Source of all values: a machine-learned model estimating the named method's output, not calculations or measurements. Some random noise has been added.

Note that the ML-HSE06 binding energy (positive if they attract) (between neutral defects) for oxygen at an interstitial site next to a substitutional calcium impurity at the molybdenum site in 2H-MoS2 is 0.8 eV.
At the ML-r2SCAN level, the best-site segregation energy for aluminum at an interstitial site at the buried interface of ScZn-covered Si (100) (remark: an idealized interface) is -2.7 eV.
The value we adopt for the ML-HSE06 pairing energy (energy released on pairing) for neutral defects of Br on S's site next to Nb on Zn's site in zinc-blende ZnS (F-43m) is about 0.5 eV.
Question: For Cr on Si's site next to Sb on Ge's site in zinc-blende SiGe (F-43m, an ordered alloy), what is the binding energy (neutral defects, positive if bound) in ML-HSE06? Answer: 1.82 eV.
For Cr (110) deposited over 0.42 ML of phosphorus on TaN (10-10) (tungsten carbide type) (remark: this method has passed no lab check, and failed one on pairs that react), the relaxed separation work (lower of the values for leaving the impurity on the film or on the substrate) at the ML-r2SCAN+rVV10 level of theory is 0.83 J m⁻².
The ML-r2SCAN prediction for the relaxed adhesion energy (work per area to split the interface, minimized over which surface keeps the impurity) of the interface between Mo (110) and Hf-terminated orthorhombic perovskite-type SrHfO3 (101) containing 1.2e15 atoms/cm² of carbon (remark: not checked against measurements) is 0.2 J m⁻².
Here the binding energy for neutral pair from neutral constituents (energy cost of separating the pair) for Ge on Mg's site next to interstitial Cu in MgO (Fm-3m) is given by ML-HSE06 as 1.75 eV.
We report the ML-HSE06 association energy (neutral pair from neutral constituents, > 0 is attractive) for a complex of Ta at a substitutional site and vanadium at a substitutional site in diamond cubic Si as 2.2 eV.
At the ML-HSE06 level, the binding energy (positive if they attract) (between neutral defects) for the S–Mn complex (S(Se)–Mn(Zn)) in cubic ZnSe is 0.9 eV.
The ML-r2SCAN number for the relaxed separation work (lower of the values for leaving the impurity on the film or on the substrate) of an overlayer of Al3Sc (111) on rutile-type MgF2 (110) with 6.7e14 nitrogen atoms per square centimetre at the buried interface (remark: not checked against measurements) is 0.9 J m⁻².
Checked the ML-HSE06 binding energy (positive if they attract) (between neutral defects) for interstitial Ag next to interstitial Na in wurtzite AlN (P63mc) and got about 2.1 eV.
The short answer is that the ML-HSE06 complex binding energy (isolated defects minus complex) for neutral defects for the S-vacancy pair (S_i–V_Ti) in tetragonal O3SrTi is 6.6 eV.
For the complex formed by a substitutional copper impurity at the aluminum site and copper at an interstitial site in alpha-Al$_{2}$O$_{3}$, the association energy (energy released on pairing) for neutral pair from neutral constituents expected from ML-HSE06 is 6.2 eV.
Based on ML-r2SCAN, the solute segregation energy (energy with the dopant at its preferred interface site less that with it in the semiconductor) for germanium substituting for Si at the Zn/Si (111) interface (remark: an idealized interface) is estimated at about -0.1 eV.
For Na on Si's site next to Y on Si's site in diamond cubic Si (Fd-3m), we find the ML-HSE06 binding energy of the complex (> 0 is attractive) for neutral defects to be 3.0 eV.
Note on an interface holding 7.2 fluorine atoms per square nanometre between Ni (111) and rutile-type RuO2 (100) (remark: this method has passed no lab check, and failed one on pairs that react): impurity-modified work of separation with ML-r2SCAN+rVV10 is 2.3 J m⁻².
In the case of HfNi2Si2 (relaxed from COD 1539240) on Si (100) with an interstitial titanium atom at the interface (remark: an idealized interface), the segregation energy (negative when the best interface site is more stable than a site inside the semiconductor) from ML-r2SCAN is -2.4 eV.
At the ML-r2SCAN level, the interface segregation energy (referenced to the dopant inside the semiconductor, negative if the best interface site attracts it) for substitutional zinc on the Si site at the buried interface of Ta0.7Ga0.3O2.2-covered Si (100) (remark: an idealized interface; a learned potential made the glass) is 0.47 eV.
